Estimates, from a fitted model

For each compound: ML-estimated longitudinal sound velocity [km/s]; ML-estimated Debye temperature [K]; ML-estimated thermal expansion coefficient α [×10⁻⁶ K⁻¹]; ML-estimated melting point [kelvin]; ML-estimated bulk modulus [GPa]
Zr-Ga-Ir compound ZrGa$_4$Ir, 4.72 300 12.4 1400 130
Cr$_{0.9}$Fe$_{0.1}$GaTe$_3$ (chromium iron gallium telluride), 3.00 190 12.0 1100 32
BaCuB, 3.94 230 12.2 1200 49
CuHgInS$_3$ (copper mercury indium sulfide), 4.03 210 7.0 1100 62
Zr$_3$SiC$_2$, 7.5 600 7.8 2700 170
CaMgGe$_{1.34}$Si$_{0.66}$O$_6$, 7.0 560 8.8 1600 110
Ni$_4$C (nickel carbide), 5.9 390 10.7 1400 210
Zn$_6$Te$_4$As$_6$Se$_{11}$, 3.16 200 13.6 860 31
CoCuS$_2$ (cobalt copper sulfide), 5.4 330 8.8 1300 100